Output of a DFT surrogate

[ML-r²SCAN] Ti in P6/mmm, dilute Cu dopant: enthalpy of solution from the pure element = 0.43 eV